Estimated by a model fitted to DFT

Calculations on a Se–vacancy defect pair (Se_O–V_O) in o-HfO2 in Pca2_1, No. 29 with ML-predicted DFT-HSE06 (remark: shallow levels aren't counted) yield a transition level above valence band (-2/-3) of 5.81 eV.

With ML-DFT-HSE06, we obtain for a C–Y defect pair (C_O–Y_Al) in θ-Al2O3 a binding energy (positive if they attract) (C_O(+3) + Y_Al(0) → C_O–Y_Al(+3)) of 0.78 eV.

Calculations on B on C's site next to Na on C's site in 3C-SiC in F-43m with ML-DFT-HSE06 (remark: shallow levels aren't counted) yield a transition level above valence band (+2/+1) of 0.75 eV.

Calculations on a nitrogen divacancy (V_N–V_N) in wurtzite GaN in P6_3mc, No. 186 with estimated DFT-HSE06 yield a binding energy (positive if they attract) (v_N(0) + v_N(0) → v_N–v_N(0)) of 1.07 eV.